Machine-learning estimates, not calculations

Crystal & Theory & Remark & W_sep [J m⁻²] \\
\hline
rock-salt MgO(100) covered by orthorhombic FeB(210) & ML-predicted r2SCAN+rVV10 & this method failed a lab check: work of separation & 1.07 \\
hexagonal InN(0001)A covered by A15 Nb3Au(111) & ML-predicted r2SCAN+rVV10 & this method failed a lab check: work of separation & 3.8 \\
I4/mmm In(101) on P4/mmm FeNi(101) & ML-predicted r2SCAN+rVV10 & - & 2.4 \\
zinc-blende ZnTe(110) covered by orthorhombic BaAg2(112) & ML-predicted r2SCAN+rVV10 & this method failed a lab check: work of separation & 0.9 \\
orthorhombic RbO(013) covered by cubic HfC(100) & ML-predicted r2SCAN+rVV10 & this method failed a lab check: work of separation & 0.27 \\
cubic ZrC(100) covered by trigonal Ti2O(0001) & ML-predicted r2SCAN+rVV10 & - & 3.62 \\
tetragonal BaAu2O4(112) covered by tetragonal NbTe4(110) & ML-predicted r2SCAN+rVV10 & this method failed a lab check: work of separation & 1.54 \\
F-43m NiMnSb(111) on Pm-3m NdZn(100) & ML-predicted r2SCAN+rVV10 & - & 2.64 \\
Al(001) bonded to Si-terminated Ti3SiC2(0001) & ML-predicted r2SCAN+rVV10 & this method has passed no lab check, and failed one on pairs that react & 2.26 \\
1:2 ordered perovskite Ba3MgNb2O9(0001) covered by MAX-phase Ti2AlN(0001) & ML-predicted r2SCAN+rVV10 & this method failed a lab check: work of separation & 1.86 \\
Pmmn Cu3Al(100) on Cmc21 Ge2ON2(110) & ML-predicted r2SCAN+rVV10 & this method failed a lab check: work of separation & 2.04 \\
rhombohedral MoS2(0001) covered by cubic ZrO2(111) & ML-predicted r2SCAN+rVV10 & - & 0.38 \\
P4/nmm LaOCl(001) on Pnma CuSbS2(001) & ML-predicted r2SCAN+rVV10 & - & 0.22 \\
orthorhombic SiSe2(100) covered by rhombohedral Sb(0001) & ML-predicted r2SCAN+rVV10 & this method failed a lab check: work of separation & 0.18 \\
hexagonal Zr5Al3C(10-11) covered by bcc Li(110) & ML-predicted r2SCAN+rVV10 & - & 1.87 \\
bcc Cs(100) covered by tetragonal CuAl2(211) & ML-predicted r2SCAN+rVV10 & - & 0.93 \\
R-3m PdCoO2(01-12) on I-42d CuAlS2(101) & ML-predicted r2SCAN+rVV10 & this method failed a lab check: work of separation & 0.86 \\
tetragonal WSi2(001) covered by B2 TiTc(110) & ML-predicted r2SCAN+rVV10 & - & 4.82 \\
hexagonal Ti(10-10) covered by α-Ti3SiC2(10-12) & ML-predicted r2SCAN+rVV10 & - & 4.49 \\
trigonal SrMg2Sb2(0001) covered by cubic BaZrO3(110) & ML-predicted r2SCAN+rVV10 & - & 0.99 \\
Cmcm ZrSi(010) on Fm-3m NiSi2(110) & ML-predicted r2SCAN+rVV10 & - & 2.36 \\
hexagonal GdInO3(10-10) covered by zinc-blende AlSb(100) & ML-predicted r2SCAN+rVV10 & - & 1.95 \\
orthorhombic YGe(001) covered by cubic LaMg2(111) & ML-predicted r2SCAN+rVV10 & - & 1.71 \\
hexagonal TiSe(10-10) covered by hexagonal BaAg5(0001) & ML-predicted r2SCAN+rVV10 & - & 1.02 \\
Cmcm TaB(010) on Pbam Ca2SnO4(010) & ML-predicted r2SCAN+rVV10 & this method failed a lab check: work of separation & 3.71 \\
cubic ZrIr3(100) covered by hexagonal YB2(11-20) & ML-predicted r2SCAN+rVV10 & - & 5.1 \\
P63/mmc Ta4AlC3(0001) on Pm-3m LiTl(111) & ML-predicted r2SCAN+rVV10 & - & 2.42 \\
Ce(111) bonded to corundum-structured Ga2O3(0001) & ML-predicted r2SCAN+rVV10 & this method failed a lab check: a work of adhesion's change between two substrates & 2.48 \\
cubic CoAl(110) covered by cubic FeCo(110) & ML-predicted r2SCAN+rVV10 & - & 5.09 \\
hexagonal ZrNi3(0001) covered by hexagonal TaB2(0001) & ML-predicted r2SCAN+rVV10 & - & 4.97 \\
Pt(001) bonded to Mo-terminated MoB2(0001) & ML-predicted r2SCAN+rVV10 & this method has passed no lab check, and failed one on pairs that react & 5.94 \\
layered antiperovskite Na4OI2(001) covered by orthorhombic Nb5B6(010) & ML-predicted r2SCAN+rVV10 & this method failed a lab check: work of separation & 0.68 \\